Approximate values from a learned model for materials that may not exist (not calculations)

Within ML-r2SCAN+rVV10, Zr2SiS4I4Br2 (P2) is found to have an estimated band gap of 1.87 eV. Gd2IrO5 (P42/m) was studied in ML-r²SCAN, where its estimated band gap equals 0.29 eV. Within ML-r²SCAN, CaNi2Al (Pmmn) is found to have an estimated band gap of 0.00 eV. Sc2ZrGa (P4/mmm) was studied in ML-r²SCAN, where its estimated band gap equals 0.00 eV. Mo9Ag2SiBiAs5 (C2) was studied in ML-r²SCAN, where its estimated band gap equals 0.00 eV. Within ML-r²SCAN, AuHgIn (R-3m) is found to have an estimated band gap of 0.00 eV. La6Ga5Al (Immm) was studied in ML-r²SCAN, where its estimated band gap equals 0.00 eV. Within ML-r²SCAN, Sc2Ni3P4 (P-4m2) is found to have an estimated band gap of 0.00 eV.